Estimates for ideal, clean interfaces

perovskite Ti$_3$AlC(110) deposited on cubic LiZn(100) was studied in estimated r²SCAN+rVV10, where its work per unit area to separate the interface into two free surfaces equals 2.8 J m⁻².
Within estimated r²SCAN+rVV10, cubic V$_3$Ge(110) deposited on orthorhombic CaZrO$_3$(001) (remark: this method failed a lab check: work of separation) is found to have a work per unit area to separate the interface into two free surfaces of 2.3 J m⁻².
orthorhombic SiSe$_2$(010) deposited on orthorhombic Zn$_2$SnO$_4$(001) [spinel (100)] was studied in estimated r²SCAN+rVV10, where its work per unit area to separate the interface into two free surfaces equals 0.4 J m⁻².
tetragonal CoSn$_2$(100) deposited on tetragonal Zr$_2$Ni(110) was studied in estimated r²SCAN+rVV10, where its work per unit area to separate the interface into two free surfaces equals 3 J m⁻².
Within estimated r²SCAN+rVV10, F-43m BN(111)B on F-43m AlSb(111)B is found to have a work per unit area to separate the interface into two free surfaces of 2.2 J m⁻².
Within estimated r²SCAN+rVV10, tetragonal MnIr(112) deposited on rhombohedral YOF(0001) (remark: this method failed a lab check: work of separation) is found to have a work per unit area to separate the interface into two free surfaces of 0.6 J m⁻².
cubic La(100) deposited on anti-ThCr2Si2-type Gd$_2$BiO$_2$(103) was studied in estimated r²SCAN+rVV10, where its work per unit area to separate the interface into two free surfaces equals 2.1 J m⁻².
hexagonal NbN(10-10) deposited on orthorhombic Nb$_3$B$_4$(001) was studied in estimated r²SCAN+rVV10, where its work per unit area to separate the interface into two free surfaces equals 3.7 J m⁻².